ML estimates for real and hypothetical materials (not calculations).

Calculations on substitutional Sb on the Sn site in ZnSnN₂ (I4̄2d) with ML-r²SCAN with HSE06 band edges (remark: further charges may be stable) yield a (0/−1) CTL above the VBM of 1.6 eV.

With ML-DFT (r2SCAN), we obtain for RaPt (P63/mmc) a plasma frequency ω_p of 2.2 eV.

With ML-DFT (r2SCAN), we obtain for Ni₂VAl (P6₃/mmc) a plasma frequency ω_p of 2.1 eV.

With ML-DFT (r2SCAN), we obtain for Ti₃C₂N (P4/nmm) a ρ(300 K) of 18 uOhm cm.

Calculations on copper(111)/B-terminated hafnium diboride (0001) with ML-r²SCAN+rVV10 (remark: this method failed a lab check) yield an interface separation energy of 4.1 J/m^2.

Calculations on copper aluminum oxide (112̄0) (P6₃/mmc) with a Cu₂MgSiS₄(110) (Pmn2₁) overlayer with ML-r²SCAN+rVV10 (remark: this method failed a lab check) yield a work of separation per unit area of 0.8 J/m^2.

Calculations on Sc₄O₇ (P1̄) with ML-DFT (r2SCAN) (remark: without LO-TO splitting) yield a highest-frequency Γ mode without LO–TO splitting of 835 cm⁻¹.

With ML-DFT (r2SCAN), we obtain for a TiW gate electrode on a-ZrO₂ (remark: a learned potential made the glass; this method failed a lab check) an effective work function of 3.8 eV.

With ML-r²SCAN with HSE06's shift, we obtain for amorphous Ge-Te-S (25 at.% Te and 24 at.% S, balance Ge) (remark: a learned potential made the glass; this method failed a lab check) a predicted optical band gap (Tauc) of 0.5 eV.

With ML-DFT (r2SCAN), we obtain for the CdSc₂O₂ (310) surface (I4/mmm) a γ_surf of 0.9 J/m^2.

With ML-DFT (r2SCAN), we obtain for a neutral Sc vacancy in ScHfPd₃ (C2/m) (Sc-rich chemical potentials) a defect formation enthalpy ΔH_f of 3.0 eV.

Calculations on Ca3Mg18BeSi3N2O25 (P-1) with ML-hybrid DFT (HSE06) yield a predicted E_gap of 4.7 eV.